Machine-learning estimates for materials that may not exist:

ML-r²SCAN predicts that tetragonal FeSe (iron(II) selenide) (space group P4₂/mmc) has an electronic permittivity of 9.6.
ML-r²SCAN gives orthorhombic Cu₂Al₆P₄S₁₅ (space group Amm2) an electronic permittivity by r2SCAN of 5.20.
ML-HSE gives triclinic CoPbCsCl₅ (space group P1) an electronic permittivity of 3.17.
ML-r²SCAN gives hexagonal CuMg₂Ca₂P₃ (space group P6₃/mmc) an electronic permittivity of 8.3.
ML-r2SCAN and HSE06 predicts that monoclinic BeLi₂B₂O₅ (space group C2/c) has an electronic permittivity of 2.47.
ML-HSE predicts that C12H12CoN4O4 (space group C2/c) has an electronic permittivity of 2.80.
ML-r2SCAN and r2SCAN+rVV10 predicts that rhombohedral CsSiSe (space group R-3m) has an electronic permittivity of 5.45.
ML-HSE gives tetragonal AgZnPO₄ (silver zinc phosphate) (space group I-4) an electronic permittivity of 2.75.
ML-r²SCAN gives rhombohedral NiLiF₃ (space group R-3c) an electronic permittivity by r2SCAN of 2.42.
ML-r²SCAN gives monoclinic Cd₃BeCa₇Sb₄S₅ (space group P2₁) an electronic permittivity by r2SCAN of 7.76.
ML-r²SCAN gives rhombohedral Ag₁₅HgPO₁₆S₃Te₄ (space group R3) an electronic permittivity by r2SCAN of 6.58.
ML-r²SCAN gives V2Zn3In6Te2O21 (space group P21) an electronic permittivity of 4.49.